Estimates for ideal, clean interfaces

According to ML-predicted r2SCAN+rVV10, SiTe2(0001) (P-3m1)/CdO(100) (Fm-3m) (remark: this method failed a lab check: work of separation) has a work of separation of 0.53 J/m². According to ML-predicted r2SCAN+rVV10, P63/mcm Zr5Al3C(0001) on P-3m1 SrZn2As2(0001) (remark: this method failed a lab check: work of separation) has a work of separation of 2.11 J/m². At the ML-predicted r2SCAN+rVV10 level, C2/m NbAs2(20-1) on P63/mmc MnSb(10-11) shows a work of separation of 1.85 J/m². According to ML-predicted r2SCAN+rVV10, CoSn2(101) (I4/mcm)/CuGaS2(110) (I-42d) (remark: this method failed a lab check: work of separation) has a work of separation of 0.93 J/m². At the ML-predicted r2SCAN+rVV10 level, Y2C(10-14) (R-3m)/YSi2(10-10) (P6/mmm) shows a work of separation of 2.4 J/m². At the ML-predicted r2SCAN+rVV10 level, Fd-3m NdMg2(111) on Pm-3m VIr3(111) shows a work of separation of 3.48 J/m². According to ML-predicted r2SCAN+rVV10, Mo3Si(100) (Pm-3n)/Fe(110) (Im-3m) has a work of separation of 4.45 J/m². According to ML-predicted r2SCAN+rVV10, orthorhombic perovskite-structured LaScO3(100) with a Cd(0001) overlayer (remark: this method failed a lab check: a work of adhesion's change between two substrates) has a work of separation of 0.66 J/m². At the ML-predicted r2SCAN+rVV10 level, LiPd(0001) (P-6m2)/SrCaGe(001) (Pnma) (remark: this method failed a lab check: work of separation) shows a work of separation of 1.95 J/m². According to ML-predicted r2SCAN+rVV10, Cd(0001) (P63/mmc)/NiSi(001) (Pnma) has a work of separation of 1.55 J/m². At the ML-predicted r2SCAN+rVV10 level, SrSn(010) (Cmcm)/MnO2(101) (P42/mnm) (remark: this method failed a lab check: work of separation) shows a work of separation of 2.04 J/m². At the ML-predicted r2SCAN+rVV10 level, P-6m2 ZrTe(11-20) on Pmmn Ag3Sn(100) shows a work of separation of 1.31 J/m².